NiAl(110)/single-layer GeSe | ML-r2SCAN+rVV10 with HSE06 band edges (remark: this method failed a lab check) | electron barrier 1.04 eV
monolayer SnS on Cu(110) | ML-r2SCAN+rVV10 with HSE06 band edges (remark: this method failed a lab check) | electron barrier 0.72 eV
RhTe2/single-layer PdS2 | ML-r2SCAN+rVV10 with HSE06 band edges (remark: this method failed a lab check) | electron barrier 0.96 eV
CuZn(110)/single-layer SnO | ML-r2SCAN+rVV10 with HSE06 band edges (remark: this method failed a lab check) | electron barrier 1.44 eV